Output of a DFT surrogate for real and hypothetical materials (not calculations):

Q: What does ML-r2SCAN+rVV10 give for Ga2SnTeS6 (Fdd2)?
A: The electron m* (∥ c) is 1.29 m₀.

Q: What does ML-r2SCAN+rVV10 give for Sn(100) on top of LaGaO₃(010) (orthorhombic perovskite structure)?
A: The metal–substrate distance is 1.85 Å.